| Crystal | Theory | Remark | Conduction band offset of Be$_{0.5}$Ta$_{0.5}$O$_{1.5}$N$_{0.17}$ with respect to WSe$_2$ [eV] |
|---|---|---|---|
| single-layer WSe$_2$ covered by amorphous Be$_{0.5}$Ta$_{0.5}$O$_{1.5}$N$_{0.17}$ | ML-r²SCAN with hybrid band edges | a learned potential made the glass; this method failed a lab check | 0.69 |